These calculated values have been blurred a little, so none is exact.

In the case of As for Si in the film (site 1, with 4 Ti and 1 Si as neighbours) at a contact of amorphous Ti0.50Si0.50 on Si, sample 1, the segregation energy with respect to a bulk site from approximate HSE06 (VASP, unrelaxed, k points: 2) is -0.86 eV.
For the Schottky barrier height for electrons of the Au2Ga/GaP(100) interface (remark: this method failed its lab check), approximate r2SCAN with HSE06 band edges yields about 1.19 eV.
Q: What is the approximate HSE06 binding energy of the complex for neutral pair from neutral constituents (isolated defects minus complex) for Be_Ga–V_Ga in CuAu-I ordered InGaAs2 (atomically ordered alloy) (remark: Be_Ga–v_Ga(0) can rearrange into a lower defect; the host may rearrange around Be_Ga–v_Ga(0); Be_Ga–v_Ga can rearrange into a lower defect; v_Ga can rearrange into a lower defect)? A: about -0.4 eV.
Approximate HSE06 predicts the binding energy of the complex for neutral pair from neutral constituents (isolated defects minus complex) for F_i–F_i in 4H-SiC (P6_3mc, hexagonal) to be about 3.8 eV.
Approximate r2SCAN+rVV10 with HSE06 band edges Schottky barrier height for holes for ScAlN2(100) [Pmc2_1] [wurtzite (11-20)] with a TaN(10-10) [P-62m] overlayer (remark: this method failed a lab check: a barrier's change between two metals on one substrate): about 3.0 eV.
Note that the approximate r2SCAN+rVV10 interface separation energy for P4/nmm TaMoN(001) on P-3m1 Sb2Te(0001) is 1.44 J m-2.
[approximate HSE06] The (0/2-) CTL below the CBM for F_O–La_Hf in zircon-type HfSiO4 (remark: the host may rearrange around F_O–La_Hf(-2)) is 0.98 eV.
For Ga_Si in the film at the a-Ti0.50Si0.50/Si interface (sample 15, site 7, neighbors: 7 Ti, 1 Si), the approximate HSE06 with spin–orbit coupling electron Schottky barrier shift Δφ_Bn is 0.0 eV.
The approximate r2SCAN functional places the upper bound for the barrier height of long-range 3-D migration for Pt migration by the interstitial mechanism in ZrSiO4 (I41/amd, zircon-type, charge 0) at about 2.3 eV.
The entry for monolayer α-In2Se3 (octahedral In down) on Pt3Sn(111) records the approximate r2SCAN+rVV10 unrelaxed W_sep as 0.90 J m-2.
The upper bound for the barrier height of long-range 3-D migration for migration of the Zn interstitial in ordered ferroelectric HfZrO4 (2+ charge state), according to approximate r2SCAN, is about 2.80 eV.
The approximate HSE06 with spin–orbit coupling value of the electron Schottky barrier shift Δφ_Bn for Al for Si in plane 2 (site 3, with 4 Si as neighbours) at a contact of amorphous Zr0.50Si0.50 on Si, sample 1 is about 0.45 eV.
For SiGe(110) [F-43m] with a PrHg(110) [Pm-3m] overlayer (remark: this method failed a lab check: a barrier's change between two metals on one substrate; 4f levels left out), the approximate r2SCAN+rVV10 with HSE06 band edges Schottky barrier height for holes is about 0.5 eV.
Modelling Fm-3m ZrC(100) on P63/m Nb3Se4(10-10) with approximate r2SCAN+rVV10, one finds that the interface separation energy is 1.7 J m-2.
The approximate r2SCAN functional places the ΔE_m ([1 0 0] direction) for diffusion of the Sr_Ti-V_Ti complex in anatase TiO2 (6- charge state) (remark: The guest and the vacancy have formal charges of one sign, so they may repel, and be kept together only by the definition) at about 2.1 eV.
The table lists the approximate r2SCAN (1+/0) CTL above the VBM for In on Ga's site next to interstitial N in wurtzite GaN (P63mc) as 1.60 eV.
